Properties predicted by machine learning.

When Mg replacing Sc (Mg<sub>Sc</sub>) in ScSbO<sub>4</sub> (Pnc2, #30) is calculated with ML-r2SCAN with HSE06 band edges (remark: further charges may be stable), the acceptor level (0/-) above E<sub>v</sub> is 1.22 eV.